orthorhombic AlBa3Sb3 (Cmce, #64), Vac_Sb, under the most favorable growth conditions for the defect | ML-r²SCAN+rVV10 with HSE06 band edges (remark: further charges may be stable) | formation energy (EF = Eg/2) 1.25 eV
Na2MoO4 (P-1), (021) surface | ML-r2SCAN | surface energy γ 0.32 J m-2
orthorhombic Rh8Fe2InTi11Na (Cmc21, #36) | ML-r2SCAN (remark: without LO-TO splitting) | highest Γ-point phonon frequency 334 cm⁻¹
Ce3Co5Al19 (Cmcm), (011) surface | ML-r2SCAN | energy of oxygen adsorption with the regularized-restored SCAN (r²SCAN) functional -2.42 eV
amorphous N42La30Hf28 oxide | ML-r²SCAN+rVV10 (remark: a learned potential made the glass) | ΔE_form -2.88 eV atom⁻¹
Cu (100)/SnS2 monolayer contact | ML-r²SCAN+rVV10 with HSE06 band edges (remark: this method failed a lab check) | electron barrier height 0.47 eV
calcium ferrite-type strontium indium oxide, (110)-oriented surface | ML-PBEsol | surface energy γ 1.32 J m-2
triclinic MgFe2(SO4)4·14H2O (P-1, #2) | ML-r²SCAN+U+rVV10 | effective hole mass 22.7 m_e
rhombohedral Al8Cu11Ni (R-3m, #166) | ML-r2SCAN | compression modulus 145 GPa
NaB3SeO7 (P21/c), (10-3) surface, from the bulk band edges | ML-HSE06 | ionization energy 8.23 eV
triclinic Al2InZnAsSe4 (P1, #1) | ML-r²SCAN+rVV10 | effective hole mass 0.93 m_e
amorphous Pt88Sr12 oxynitride with 62% N | ML-r²SCAN+rVV10 (remark: a learned potential made the glass) | ΔE_form -0.46 eV atom⁻¹
tetragonal YTl8CsSe6 (I4/m, #87) | ML-r²SCAN+rVV10 | shear modulus μ 12.2 GPa
monoclinic Hg2Sb2O5 (P21/m, #11) | ML-HSE06 | predicted band-gap energy 2.18 eV
trigonal InCO3 (P-31m, #162), Vac_O, under the most favorable growth conditions for the defect | ML-r²SCAN with HSE06 band edges (remark: further charges may be stable) | formation energy (EF = Eg/2) 1.85 eV
trigonal GaMgGeN3 (P3m1, #156), C_N | an ML model of the study of a defect (r²SCAN, against HSE06's band edges, with one trapped carrier's self-interaction removed) (remark: further charges may be stable) | E_f(defect) at EF = (EV + EC)/2 for the most favorable chemical potentials 2.06 eV